Properties predicted by machine learning (not simulated directly)

C8H8HgMg4O2 in Fdd2 | ML-HSE06 | predicted band-gap energy: 3.53 eV